Machine-learning estimates, not calculations

surrogate r2SCAN+rVV10 predicts that an Im-3m Nb(110)/I-42d CuAlS2(101) junction (remark: this method failed a lab check: work of separation) has a work of separation (WoS) of 2.26 J m⁻². surrogate r2SCAN+rVV10 gives a R-3m KPrO2(10-14)/I4/mmm BaO2(001) junction a work of separation (WoS) of 0.98 J m⁻². surrogate r2SCAN+rVV10 predicts that an I-42d CuInSe2(110)/R-3m KTbS2(10-14) junction has a work of separation (WoS) of 0.5 J m⁻². surrogate r2SCAN+rVV10 predicts that a Pm-3m TiRu(110)/P2/c Lu2WO6(001) junction (remark: this method failed a lab check: work of separation) has a work of separation (WoS) of 2.87 J m⁻². surrogate r2SCAN+rVV10 predicts that an I41/amd WB(112)/F-43m ScAuSn(100) junction (remark: this method failed a lab check: work of separation) has a work of separation (WoS) of 2.57 J m⁻². surrogate r2SCAN+rVV10 predicts that Cmcm CaAg(001) on P-6m2 ZrTe(10-10) has a work of separation (WoS) of 1.18 J m⁻². surrogate r2SCAN+rVV10 gives NiAl(110) in contact with Zr-terminated ZrB2(0001) (remark: this method has passed no lab check, and failed one on pairs that react) an interfacial cleavage energy of 4.08 J m⁻². surrogate r2SCAN+rVV10 gives Ba(110) in contact with Sn-terminated SrSnO3(010) (remark: this method failed a lab check: a work of adhesion's change between two substrates) an interfacial cleavage energy of 2.82 J m⁻².